Rough figures, taken from calculations and perturbed at random

fluorite-type CoSi2, Ta on the Co site paired with a Co vacancy by approximate r2SCAN -> energy barrier for diffusion (excluding formation) (in all three dimensions) 2.34 eV
bixbyite In2O3, In vacancy paired with a F atom at an interstitial site by approximate HSE06 (remark: v_In–F_i(-2) can rearrange into a lower defect; the host may rearrange around v_In–F_i(-2); v_In–F_i(-4) may not be converged; v_In–F_i can rearrange into a lower defect; at or just beyond a band edge in HSE06) -> transition level above valence band (-2/-4) 2.69 eV
4H-SiC in P63mc, S replacing a C atom paired with a vacant C site by approximate HSE06 -> thermodynamic +3/+2 level above the valence band 0.83 eV
silicon, C on Si's site next to interstitial N by approximate HSE06 -> binding energy (positive if they attract) (C_Si(0) + N_i(-1) → C_Si–N_i(-1)) 0.53 eV
MgO in Fm-3m, nearest-neighbour pair of substitutional Sc on the Mg site and interstitial H by approximate HSE06 (remark: at or just beyond a band edge in HSE06) -> position of the 0/-1 level above the VBM 6.63 eV
wurtzite GaN, Li-on-Ga substitution in the first coordination shell of an empty N lattice site by approximate HSE06 -> transition level above valence band (+1/-1) 1.12 eV
monoclinic HfO2 in P21/c, In on Hf's site next to N on O's site by approximate HSE06 -> neutral binding energy 1.43 eV
SiGe, ordered as zinc blende (the real alloy is random), nearest-neighbour configuration of one C atom in place of a host Si atom and one P atom in place of a host Ge atom by approximate HSE06 (remark: C_Si–P_Ge(+1) can rearrange into a lower defect; C_Si(0) can rearrange into a lower defect) -> association energy for C_Si(0) + P_Ge(+1) → C_Si–P_Ge(+1) -0.41 eV
rutile SnO2 in P42/mnm, N-on-O substitution paired with the H_i defect at nearest-neighbour distance by approximate HSE06 -> binding energy evaluated at the conduction band's bottom 2.23 eV
alpha-quartz SiO2 in P3221, interstitial Na atom with substitutional C on the O site as its nearest neighbour by approximate HSE06 -> complex binding energy for total charge 0 1.49 eV
Ga2O3, Ca_Ga bound to a nearest-neighbour Ga vacancy [-4], β-phase by approximate r2SCAN (remark: The guest and the vacancy have formal charges of one sign, so they may repel, and be kept together only by the definition; In r2SCAN a form with the empty site further from the guest, or the host further rearranged, lies up to 0.5 eV below the lowest compact form; The r2SCAN search in 90 sites also met a path whose top is at only about 1.8 eV) -> energy barrier for diffusion (excluding formation) (along [0 1 0]) 2.45 eV
zircon, ZrSiO4, interstitial Na in charge state +1 by approximate r2SCAN -> rate-limiting migration barrier (along [0 0 1]) 0.75 eV
beta-Si3N4, vacant Si site beside a C atom occupying a Si site by approximate HSE06 (remark: the host may rearrange around C_Si–v_Si(-1); the host may rearrange around C_Si–v_Si(-2); C_Si–v_Si can rearrange into a lower defect) -> ε(-1/-2) above the valence band maximum 2.13 eV
ZB GaAs, first-neighbour pair formed by B substituting for Ga and one Li atom in an interstitial position by approximate HSE06 -> binding energy (positive if they attract) (B_Ga(0) + Li_i(+1) → B_Ga–Li_i(+1)) 0.15 eV
ZnTe in F-43m, Mn interstitial, q = +1, zinc-blende, unpaired electrons: 4 by approximate r2SCAN -> diffusion barrier (in all three dimensions) 0.32 eV
cuprite Cu2O, Na replacing a Cu atom beside a Mg_Cu substitution by approximate HSE06 -> binding energy at E_F = mid-gap 0.44 eV
hexagonal BN, nearest-neighbour pair of Si substituting for B and a single Al atom replacing B by approximate HSE06 -> thermodynamic charge transition level (0/-1) from the valence band 3.5 eV
YF3, +1 state of Ru(i), orthorhombic, unpaired electrons: 1 by approximate HSE06 -> rate-limiting migration barrier (along [0 1 0]) 1.44 eV
Al2O3 in R-3c, H atom at an interstitial site carrying total charge -1, corundum by approximate HSE06 -> energy barrier for diffusion (excluding formation) (in all three dimensions) 1.57 eV
HfZrO4 in Pc, La_Zr-Si_Hf complex, an ordered alloy by approximate HSE06 -> position of the 0/-1 level above the VBM 0.84 eV
2H-WSe2 in P63/mmc, vacant selenium site beside nitrogen substituting for selenium by approximate HSE06 -> +1/0 thermodynamic level below the CBM 0.99 eV
2H-MoS2, phosphorus at a sulfur site beside nitrogen substituting for sulfur by approximate HSE06 -> equilibrium binding energy at the valence band's top 0.37 eV
monoclinic ZrO2, C_O-Si_Zr pair by approximate HSE06 -> location of ε(+4/+3) above the valence band edge 2.76 eV
germanium, C atom occupying a Ge site paired with a Li interstitial by approximate HSE06 (remark: the host may rearrange around C_Ge–Li_i(-1); at or just beyond a band edge in HSE06) -> ε(+1/-1) above the valence band maximum 1.31 eV
wurtzite AlN, nearest-neighbour configuration of a single Al vacancy and Ca occupying one Al site by approximate HSE06 (remark: Ca_Al–v_Al(-4) may not be converged; Ca_Al–v_Al can rearrange into a lower defect) -> -3/-4 level relative to the VBM 3.29 eV
cubic Y2O3 in Ia-3, Al_Y-Hf_Y pair by approximate HSE06 -> binding energy (positive if they attract) (Al_Y(+1) + Hf_Y(+1) → Al_Y–Hf_Y(+2)) -0.02 eV
hexagonal La2O3 in P-3m1, substitutional Zr on the La site next to the N-on-O substitution by approximate HSE06 -> energy released by the reaction N_O(-1) + Zr_La(-1) → N_O–Zr_La(-2) 0.09 eV
C in Fd-3m, nearest-neighbour configuration of the Al_C substitutional defect and Al on the C sublattice by approximate HSE06 -> 0/-1 thermodynamic level (from VBM) 4.26 eV
zinc-blende ZnSe, Cl substituting for Se paired with In substituting for Zn by approximate HSE06 -> (+2/0) level measured from the valence band maximum 1.88 eV
AlAs in F-43m, interstitial Br, q = +1, zinc-blende by approximate HSE06 -> migration energy (in all three dimensions) 0.97 eV